Crystal; Symmetry; System; Theory; Remark; Result
glassy As₁₂Te₈₂Ti₆; -; -; ML-r2SCAN with HSE06's shift; "a learned potential made the glass; this method failed a lab check"; predicted Tauc gap 0.6 eV
Ru2AgGe; Amm2; (001) surface; ML-r2SCAN meta-GGA; -; surface energy 1.0 J/m2
Co5In4As2; R-3m; (0001) surface; ML-r2SCAN meta-GGA; -; work function 4.5 eV
BaAc2S4; I-42d; (116) surface; ML-r2SCAN+rVV10; -; surface energy 0.9 J/m2
Pmmn Cu3Al(100) on P21/m Hg3Mo2O9(101), fit 2; -; -; ML-r2SCAN+rVV10; this method failed a lab check; work of separation 1.5 J/m²
ordered Hf₀.₅Zr₀.₅W₂Si(112) surface; P4/mmm; -; ML-r2SCAN meta-GGA; -; work function 4.2 eV
cubic Co₂MnSi(110) contact on hexagonal AlN(101̄0); -; -; ML-r2SCAN+rVV10 with HSE06 band edges; this method failed a lab check; electron barrier 2.9 eV
BaMn₃Se₃; P6₃/m; -; ML-r2SCAN meta-GGA; -; plasma frequency 0.9 eV
ordered Hf₃Sn₀.₁₂₅Si₀.₈₇₅O₈(001) surface; P4̄2m; -; ML-r2SCAN meta-GGA; -; ionization energy 7.4 eV
SnMnO(PO₄); Cc; -; ML-r2SCAN+U; -; mean electron effective mass 1.7 m_e
1L-MoSSe (Se side down)/Ir(111); -; -; ML-r2SCAN+rVV10 with HSE06 band edges; this method failed a lab check; electron barrier 1.0 eV
cubic PtSn₂(111) contact on SiO₂(101) (P4₁2₁2), coincidence cell 2; -; -; ML-r2SCAN+rVV10 with HSE06 band edges; this method failed a lab check; electron barrier 3.4 eV
ZnSnP2; I-42d; Tm on Sn's site; an ML model of the study of a defect (r2SCAN, against HSE06's band edges); further charges may be stable; defect's formation energy in mid-gap, under the growth that favours it 1.8 eV
Zn3CrN4; Pmn21; -; ML-r2SCAN meta-GGA; without LO-TO splitting; highest zone-center phonon frequency 845 cm-1
Y₁₂Ta₂WTcO₂₈; P2; -; ML-HSE06 hybrid DFT; -; electronic permittivity 4.1
glassy Ge₅₄Sb₉Se₃₇; -; -; ML-r2SCAN with HSE06's shift; "a learned potential made the glass; this method failed a lab check"; predicted Tauc gap 0.5 eV
ZrSc₃Sb₂In₂; P3m1; -; ML-r2SCAN meta-GGA; -; bulk modulus 75 GPa
Fr₃SrBiZrTe₃; P2₁; -; ML-r2SCAN meta-GGA; -; mean lattice thermal conductivity with one isotope of each element at 300 K by the Boltzmann equation in r2SCAN 0.24 W/(m K)
AlCu on amorphous Al2O3; -; -; ML-r2SCAN meta-GGA; "a learned potential made the glass; this method failed a lab check"; effective work function 3.9 eV
Li(110) on KTaO3(110) (cubic perovskite structure); -; -; ML-r2SCAN+rVV10; this method failed a lab check; work of separation 1.5 J/m²
Ir; Fm3̄m; zirconium dissolved at low concentration; ML-r2SCAN meta-GGA; -; heat of solution from its element -2.3 eV
CsZnAs; P6₃/mmc; -; ML-r2SCAN and r2SCAN+rVV10; -; electronic permittivity 9
Ba7Lu2Be6O16; R32; -; ML-HSE06 hybrid DFT; without LO-TO splitting; highest zone-center phonon frequency 1014 cm-1
ZnTlGaO₄; R3m; -; ML-r2SCAN, quasi-harmonic to first order; -; mean linear thermal expansion at 300 K by r2SCAN 6 10⁻⁶/K